Formula & Theory & Remark & Work of separation [J/m²] \\
\hline
double-layer NiS & ML-r2SCAN+rVV10 & this method failed a lab check & 0.454 \\
double-layer BaSbSe$_3$ & ML-r2SCAN+rVV10 & this method failed a lab check & 0.341 \\
double-layer Cr(OH)$_2$ & ML-r2SCAN+rVV10 & this method failed a lab check & 0.701 \\
double-layer VOF$_3$ & ML-r2SCAN+rVV10 & this method failed a lab check & 0.230 \\
bilayer Mg2Ga2Te5 & ML-r2SCAN+rVV10 & this method failed a lab check & 0.245 \\
double-layer NbCaBr$_2$ & ML-r2SCAN+rVV10 & this method failed a lab check & 0.232 \\
double-layer SnSb$_2$Te$_4$ & ML-r2SCAN+rVV10 & this method failed a lab check & 0.326 \\
bilayer HfNI & ML-r2SCAN+rVV10 & this method failed a lab check & 0.277 \\
double-layer NiSb$_2$F$_{12}$ & ML-r2SCAN+rVV10 & this method failed a lab check & 0.289 \\
two-layer NbAs$_2$Br$_2$ (bulk space group 12) & ML-r2SCAN+rVV10 & this method failed a lab check & 0.244 \\
double-layer Ta$_2$Se$_3$ & ML-r2SCAN+rVV10 & this method failed a lab check & 0.356 \\
double-layer LiNH$_3$I & ML-r2SCAN+rVV10 & this method failed a lab check & 0.272 \\
bilayer (TeO)2SeO4 & ML-r2SCAN+rVV10 & this method failed a lab check & 0.424 \\
double-layer Ni$_3$Cl$_8$ & ML-r2SCAN+rVV10 & this method failed a lab check & 0.237 \\
double-layer SiP$_2$S$_6$ & ML-r2SCAN+rVV10 & this method failed a lab check & 0.259 \\
double-layer KC$_3$H$_3$O$_3$ & ML-r2SCAN+rVV10 & this method failed a lab check & 0.223 \\
double-layer Hf$_5$P$_2$Te$_4$ & ML-r2SCAN+rVV10 & this method failed a lab check & 0.379 \\
double-layer Bi$_2$O$_3$ & ML-r2SCAN+rVV10 & this method failed a lab check & 0.414 \\
double-layer Ta$_3$Te$_2$ & ML-r2SCAN+rVV10 & this method failed a lab check & 0.460 \\
bilayer MnS2 & ML-r2SCAN+rVV10 & this method failed a lab check & 0.301 \\
double-layer FeCl$_3$ & ML-r2SCAN+rVV10 & this method failed a lab check & 0.192 \\
double-layer AlNi$_2$TeSe & ML-r2SCAN+rVV10 & this method failed a lab check & 0.357 \\
double-layer Ta$_2$CSe$_2$ & ML-r2SCAN+rVV10 & this method failed a lab check & 0.382 \\
double-layer PbBi$_2$S$_4$ & ML-r2SCAN+rVV10 & this method failed a lab check & 0.280 \\